# Properties predicted by machine learning for possibly hypothetical materials (not simulated directly)

With ML-HSE06, we obtain for non-crystalline lanthanum scandium silicon oxide (Sc/(La+Sc+Si) = 0.27, Si/(La+Sc+Si) = 0.26) (remark: a learned potential made the glass) an estimated gap with tail states of 5.40 eV.